amorphous B49Si40Zr11 oxide by ML-r²SCAN+rVV10 (remark: a learned potential made the glass) -> density ρ 2.38 g/cm3
orthorhombic CaGeN2 (Pna2_1, No. 33) by ML-r²SCAN -> electronic contribution to the dielectric constant 4.95
hexagonal BaSr16Mg3Ir2 (P6/mmm, No. 191) by ML-r²SCAN -> B0 15.4 GPa
tetragonal CuMg2AlSe4 (I-42m, No. 121), fluorine-on-selenium substitution (FSe) by ML-HSE06 (remark: further charges may be stable) -> ε(+/0) − Ev 2.00 eV
Si0.5Ge0.5/Si0.84375Ge0.15625 (substrate: Si(110)) by ML-HSE06 + spin-orbit coupling (remark: this method failed a lab check) -> CBM of Si0.84375Ge0.15625 relative to Si0.5Ge0.5 -0.08 eV
rhombohedral Bi(01-12)/bcc V(100) by ML-r²SCAN+rVV10 (remark: this method failed a lab check) -> W_sep 2.50 J m-2
orthorhombic NbPaO3 (Pnma, No. 62) by ML-r²SCAN+U, with HSE06's ε∞ -> static k value 24.5
monoclinic RbYZrO4 (Cm, No. 8) by ML-r²SCAN -> G 44.3 GPa
tetragonal Sc3Te (P4/mmm, No. 123) by ML-r²SCAN -> formation energy from the elements -0.61 eV atom⁻¹
tetragonal Pd8Au2Ge (P4/mbm, No. 127) by ML-r²SCAN -> G 40.9 GPa
rhombohedral Sr3Nb2O8 (R-3, No. 148) by ML-r²SCANh -> static k value 9.9
hexagonal ScTiIr (P-62m, No. 189) by ML-HSE06 -> predicted VBM–CBM gap 0.00 eV